Q: What does ML-r2SCAN+rVV10 shifted to the HSE06 gap give for SiTe<sub>2</sub>Cl<sub>12</sub> (space group P-1)?
A: The ideal solar conversion efficiency of a 0.5 micron thick PV cell without phonon-assisted absorption is 0.2 %.